# Estimates from a network trained on simulations (not first-principles results)

- Al<sub>0.4375</sub>Ga<sub>0.5625</sub>As<sub>0.375</sub>P<sub>0.625</sub>/Al<sub>x</sub>Ga<sub>1−x</sub>P (x = 0.75) interface, strained to Al<sub>0.75</sub>Ga<sub>0.25</sub>As (110): ML-HSE06 + spin-orbit coupling (remark: this method failed a lab check) valence band step from Al<sub>0.75</sub>Ga<sub>0.25</sub>P to Al<sub>0.4375</sub>Ga<sub>0.5625</sub>As<sub>0.375</sub>P<sub>0.625</sub> 0.33 eV
- Al<sub>0.25</sub>Ga<sub>0.75</sub>As<sub>0.0625</sub>Sb<sub>0.9375</sub>/GaSb interface, strained to InAs<sub>0.6875</sub>Sb<sub>0.3125</sub> (001): ML-HSE06 + spin-orbit coupling (remark: this method failed a lab check) valence band step from GaSb to Al<sub>0.25</sub>Ga<sub>0.75</sub>As<sub>0.0625</sub>Sb<sub>0.9375</sub> -0.12 eV
- AlN/In<sub>0.0625</sub>Al<sub>0.375</sub>Ga<sub>0.5625</sub>N interface, strained to GaN (0001): ML-HSE06 + spin-orbit coupling (remark: this method failed a lab check) valence band step from In<sub>0.0625</sub>Al<sub>0.375</sub>Ga<sub>0.5625</sub>N to AlN -0.33 eV
- Si<sub>1−x</sub>Ge<sub>x</sub> (x = 0.96875)/Hg<sub>0.3125</sub>Zn<sub>0.6875</sub>S<sub>0.6875</sub>Se<sub>0.3125</sub> interface, strained to Si<sub>0.5</sub>Ge<sub>0.5</sub> (001): ML-HSE06 + spin-orbit coupling (remark: this method failed a lab check) valence band step from Hg<sub>0.3125</sub>Zn<sub>0.6875</sub>S<sub>0.6875</sub>Se<sub>0.3125</sub> to Si<sub>0.03125</sub>Ge<sub>0.96875</sub> 1.42 eV
- In<sub>0.625</sub>Al<sub>0.375</sub>As<sub>0.5</sub>Sb<sub>0.5</sub>/Al<sub>x</sub>Ga<sub>1−x</sub>Sb (x = 0.25) interface, strained to AlSb (001): ML-HSE06 + spin-orbit coupling (remark: this method failed a lab check) valence band step from Al<sub>0.25</sub>Ga<sub>0.75</sub>Sb to In<sub>0.625</sub>Al<sub>0.375</sub>As<sub>0.5</sub>Sb<sub>0.5</sub> -0.31 eV
- In<sub>x</sub>Al<sub>1−x</sub>As (x = 0.625)/In<sub>0.75</sub>Al<sub>0.25</sub>As<sub>0.5625</sub>P<sub>0.4375</sub> interface, strained to InP (001): ML-HSE06 + spin-orbit coupling (remark: this method failed a lab check) valence band step from In<sub>0.75</sub>Al<sub>0.25</sub>As<sub>0.5625</sub>P<sub>0.4375</sub> to In<sub>0.625</sub>Al<sub>0.375</sub>As 0.13 eV
- Ge/In<sub>x</sub>Al<sub>1−x</sub>As (x = 0.75) interface, strained to InP (001): ML-HSE06 + spin-orbit coupling (remark: this method failed a lab check) valence band step from In<sub>0.75</sub>Al<sub>0.25</sub>As to Ge 0.70 eV
- Zn<sub>x</sub>Cd<sub>1−x</sub>Te (x = 0.0625)/Cd<sub>0.8125</sub>Mg<sub>0.1875</sub>Se<sub>0.25</sub>Te<sub>0.75</sub> interface, strained to CdTe (001): ML-HSE06 + spin-orbit coupling (remark: this method failed a lab check) valence band step from Cd<sub>0.8125</sub>Mg<sub>0.1875</sub>Se<sub>0.25</sub>Te<sub>0.75</sub> to Zn<sub>0.0625</sub>Cd<sub>0.9375</sub>Te 0.17 eV
- Al<sub>x</sub>Ga<sub>1−x</sub>As (x = 0.125)/Al<sub>0.875</sub>Ga<sub>0.125</sub>As<sub>0.8125</sub>P<sub>0.1875</sub> interface, strained to GaAs (110): ML-HSE06 + spin-orbit coupling (remark: this method failed a lab check) valence band step from Al<sub>0.875</sub>Ga<sub>0.125</sub>As<sub>0.8125</sub>P<sub>0.1875</sub> to Al<sub>0.125</sub>Ga<sub>0.875</sub>As 0.51 eV
- In<sub>0.25</sub>Ga<sub>0.75</sub>As<sub>0.75</sub>P<sub>0.25</sub>/In<sub>x</sub>Ga<sub>1−x</sub>P (x = 0.3125) interface, strained to GaAs (001): ML-HSE06 + spin-orbit coupling (remark: this method failed a lab check) valence band step from In<sub>0.3125</sub>Ga<sub>0.6875</sub>P to In<sub>0.25</sub>Ga<sub>0.75</sub>As<sub>0.75</sub>P<sub>0.25</sub> 0.37 eV
- Al0.0625Ga0.9375As0.375P0.625/ZnSe on GaAs(001): ML-HSE06 + spin-orbit coupling (remark: this method failed a lab check) valence band step from ZnSe to Al<sub>0.0625</sub>Ga<sub>0.9375</sub>As<sub>0.375</sub>P<sub>0.625</sub> 0.69 eV
- In<sub>x</sub>Al<sub>1−x</sub>Sb (x = 0.5)/In<sub>x</sub>Al<sub>1−x</sub>Sb (x = 0.625) interface, strained to InP (001): ML-HSE06 + spin-orbit coupling (remark: this method failed a lab check) valence band step from In<sub>0.625</sub>Al<sub>0.375</sub>Sb to In<sub>0.5</sub>Al<sub>0.5</sub>Sb -0.08 eV